H5 Li4 Na1 (No. 166), (101̄4) surface plane, from the bulk band edges
functional: ML-HSE
ionization energy: 5.06 eV

Mg2SnO4 (Cmc21)
functional: ML-r²SCAN
hole mass: 3.9 m_e

SiO₂/HfO₂ (amorphous, oxide dipole layer with Li/La = 50/50, Li + La dose: 10.9×10¹⁴ atoms/cm²)
functional: ML-r²SCAN
remark: a learned potential made the glass; this method failed a lab check; the HfO2 is largely crystalline
threshold shift: -0.775 V

O9 P3 Zr1 (No. 5)
functional: ML-r²SCAN+U
formation energy: -2.66 eV per atom